Estimated by a model fitted to DFT

Task: estimate the ML-estimated r2SCAN+rVV10 result for CuAu(101) deposited on FeNi₃(100).
Answer: ideal work of separation (W_sep) 3.41 J/m2

Q: What does ML-estimated r2SCAN+rVV10 give for SrAs(101̄0) deposited on PbS(100)?
A: The ideal work of separation (W_sep) is 1.15 J/m2.

Task: estimate the ML-estimated r2SCAN+rVV10 result for ErMg(110) deposited on Ba₂ZrO₄(110) (remark: this method failed a lab check: work of separation).
Answer: ideal work of separation (W_sep) 1.57 J/m2

Q: What does ML-estimated r2SCAN+rVV10 give for InTe(100) deposited on GaP(100) (remark: this method failed a lab check: work of separation)?
A: The ideal work of separation (W_sep) is 0.95 J/m2.

Task: estimate the ML-estimated r2SCAN+rVV10 result for P-3m1 Ag2F(01-11) on F-43m HoNiSb(110) (remark: this method failed a lab check: work of separation).
Answer: ideal work of separation (W_sep) 2.14 J/m2

Task: estimate the ML-estimated r2SCAN+rVV10 result for PbF₂(110) deposited on BaMg₂Bi₂(0001).
Answer: ideal work of separation (W_sep) 0.95 J/m2

Q: What does ML-estimated r2SCAN+rVV10 give for TiSi(001) deposited on CoSi₂(111)?
A: The ideal work of separation (W_sep) is 3.57 J/m2.

Q: What does ML-estimated r2SCAN+rVV10 give for hexagonal Co(0001) deposited on Sr₃P₂O₈(011̄5) (remark: this method failed a lab check: work of separation)?
A: The ideal work of separation (W_sep) is 0.86 J/m2.

Task: estimate the ML-estimated r2SCAN+rVV10 result for Ca₂ZnN₂(001) deposited on TlBiS₂(011̄2).
Answer: ideal work of separation (W_sep) 0.51 J/m2

Task: estimate the ML-estimated r2SCAN+rVV10 result for MnP-structured NiSi(210) covered by Rh(001) (remark: this method has passed no lab check, and failed one on pairs that react).
Answer: separation work 4.53 J/m2

Q: What does ML-estimated r2SCAN+rVV10 give for NdSe(100) deposited on V₃B₄(112)?
A: The ideal work of separation (W_sep) is 2.07 J/m2.

Q: What does ML-estimated r2SCAN+rVV10 give for YSi(111) deposited on Cr₃C₂(001)?
A: The ideal work of separation (W_sep) is 3.33 J/m2.

Task: estimate the ML-estimated r2SCAN+rVV10 result for LaSb(100) deposited on Te₂SO₇(010) (remark: this method failed a lab check: work of separation).
Answer: ideal work of separation (W_sep) 0.41 J/m2

Q: What does ML-estimated r2SCAN+rVV10 give for R-3m SmSI(0001) on Pnma YF3(101)?
A: The ideal work of separation (W_sep) is 0.22 J/m2.

Q: What does ML-estimated r2SCAN+rVV10 give for I4/mcm Hf2Si(001) on I4/m Ti4O5(001)?
A: The ideal work of separation (W_sep) is 3.3 J/m2.

Q: What does ML-estimated r2SCAN+rVV10 give for Cu₆Sn₅(110) deposited on ErSb(100)?
A: The ideal work of separation (W_sep) is 1.26 J/m2.

Task: estimate the ML-estimated r2SCAN+rVV10 result for Nb₃Ge(111) deposited on Cu(110).
Answer: ideal work of separation (W_sep) 3.91 J/m2

Task: estimate the ML-estimated r2SCAN+rVV10 result for YB₆(110) deposited on MgRh₂O₄(100) (remark: this method failed a lab check: work of separation).
Answer: ideal work of separation (W_sep) 3.97 J/m2

Task: estimate the ML-estimated r2SCAN+rVV10 result for Bi(0001) deposited on Sm₂O₂Te(103) (remark: this method failed a lab check: work of separation).
Answer: ideal work of separation (W_sep) 0.39 J/m2

Task: estimate the ML-estimated r2SCAN+rVV10 result for Nb₅Te₄(110) deposited on Li₂CeP₂(0001) (remark: this method failed a lab check: work of separation).
Answer: ideal work of separation (W_sep) 0.36 J/m2

Q: What does ML-estimated r2SCAN+rVV10 give for TiNiSn(110) deposited on SiC(111)B [F4̄3m]?
A: The ideal work of separation (W_sep) is 3.39 J/m2.

Q: What does ML-estimated r2SCAN+rVV10 give for P42/nmc HfO2(001) on Pnma Cd2GeAs4(001)?
A: The ideal work of separation (W_sep) is 0.66 J/m2.

Task: estimate the ML-estimated r2SCAN+rVV10 result for CuInTe₂(110) deposited on Ar(100).
Answer: ideal work of separation (W_sep) 0.11 J/m2

Task: estimate the ML-estimated r2SCAN+rVV10 result for NiS(112̄0) deposited on MoP(0001).
Answer: ideal work of separation (W_sep) 3.77 J/m2